RbInVBr6 (P-31c) | ML-r²SCAN+U+rVV10 | electron mass m* in the basal (ab) plane 1.08 mₑ
BiMnNbO$_6$ (P$\bar{3}$1c, no. 163) | ML-r²SCAN+U | electron mass m* in the basal (ab) plane 1.68 mₑ